Neural-network predictions for real and hypothetical materials (not first-principles results).

Ti3ZrCu4 (P4/mmm) was studied in ML-r²SCAN, where its visible light transmittance of a 10 nm film equals 32.6 %.